Machine-learning estimates, not calculations

formula & functional & remark & work of separation [J/m²] \\
\hline
α-Ti$_{2}$Se(100) on top of cubic V$_{3}$Sb(110) & ML-r²SCAN+rVV10 & - & 4.3 \\
cubic NaBr(110) on top of cubic ZnTe(110) & ML-r²SCAN+rVV10 & - & 0.5 \\
hexagonal BaAg$_{5}$(11$\bar{2}$1) on top of tetragonal ZnGa$_{2}$S$_{4}$(100) & ML-r²SCAN+rVV10 & this method failed a lab check: work of separation & 1 \\
Fm-3m LaP(100) on F-43m ZnTe(100) & ML-r²SCAN+rVV10 & - & 1 \\